Estimates, from a fitted model

For each compound: ML-estimated Debye temperature Θ_D [K]; ML-estimated heat of formation [eV/atom]; ML-estimated total thermal conductivity [W m⁻¹ K⁻¹]; ML-estimated melting point [kelvin]; ML-estimated bulk modulus [GPa]
SrP2H12TiCl2O11 350 -1.61 1.58 660 28.2
TaSe0.8S1.2 210 -1.09 10.5 1600 49.3
CaSi3Au 380 -0.36 30.0 1300 97
Nb-Ta compound Nb0.77Ta0.23 260 -0.05 41.9 2700 172
Fe-Ni compound Fe0.16Ni0.84 450 -0.08 108 1600 184
SN2 210 0.67 6.7 280 8.9
Ce-Cu-Sn compound Ce2CuSn7 210 -0.49 12.8 1100 62
praseodymium iridium silicide Pr3Ir4Si13 390 -0.72 14.5 1800 145
gold platinum telluride Au0.53Pt0.47Te2 190 -0.17 1.46 1100 52
bismuth palladium silicide BiPdSi 210 -0.24 12.3 960 81
ZrPt2In 200 -0.88 10.7 1900 168
LaCu2Bi2Se2O4 230 -1.51 1.21 1300 64
Pr12Cu6SbAs15 280 -1.16 3.88 1700 79
EuMgNi 220 -0.23 16.4 960 40.7
Rh-Pd compound Rh6Pd 450 0.00 123 2000 255
Mn-Nb-Sn compound Mn2NbSn 330 -0.20 9.3 1600 119